CaPb4O5 [P213]
functional: ML-r²SCANh
electronic permittivity: 5.1

Al3Sc(111) on top of MoB(112) (α-MoB type)
functional: ML-r²SCAN+rVV10
remark: this method failed a lab check
work of separation: 3.2 J/m²